To the reader: each result here is what a machine-learned model estimates the named functional would give, not a calculation or measurement. Some random noise has been added.

We report the ML-HSE06 neutral complex binding energy for Ca substituting for Ge paired with one Fe atom in place of a host Ge atom at nearest-neighbour distance in SiGe, ordered as zinc blende (the real alloy is random) as 0.6 eV.
Note that the ML-r2SCAN segregation energy (energy change on moving the dopant from inside the semiconductor to its most stable interface site) for an interface between Pd2Si (Fe2P type) and Ge(111) containing one Te atom in place of a host Ge atom (remark: an idealized interface) is -2.1 eV.
The table lists the ML-HSE06 complex binding energy (sum of the two neutral formation energies minus that of the neutral pair) for the Ce monovacancy in fluorite CeO2 after capturing an interstitial Cl atom as 2.1 eV.
Method: ML-HSE06; property: neutral-pair binding energy (positive when the pair is more stable than its separate neutral parts); structure: a defect pair in HfZrO4 with one Na atom in an interstitial position next to Se occupying one O site; value: 0.28 eV.
Density functional theory with ML-r2SCAN puts the interfacial work of separation (both surfaces relaxed, impurity retained by the one that binds it more strongly) for MoB2(01-12) (rhombohedral MoB2 structure) covered first with 13.9 atoms of Cr per square nanometre and then with CoAl(110) (remark: not checked against measurements) at 3.5 J/m2.
Checked the ML-r2SCAN+rVV10 relaxed work of separation (cost per unit area of detaching the film, with the impurity on the more favourable face) for an interface holding an amount of Cl equivalent to 2/3 ML between Pb(001) and Al-ended 211 MAX-type Ti2AlN(0001) (remark: this method has passed no lab check, and failed one on pairs that react) and got 0.5 J/m².
What does ML-r2SCAN give for the work of separation (relaxed, with the impurity staying on whichever surface gives the lower energy) of an overlayer of Mo(110) on CaO(110) (rock salt structure) with a sheet density of 6.2e14 Cr atoms per cm² at the buried interface (remark: not checked against measurements)? 2.48 J/m².
The ML-HSE06 functional places the pair binding energy (energy of the isolated neutral defects minus that of the neutral pair) for Ag substituting for Ge immediately neighbouring a single Pd interstitial in SiGe, ordered as zinc blende (the real alloy is random) at 1.7 eV.
According to ML-HSE06, the neutral-pair binding energy (positive when the pair is more stable than its separate neutral parts) for the nearest-neighbour pair of an interstitial Mn atom and the O interstitial in Si equals 1.0 eV.
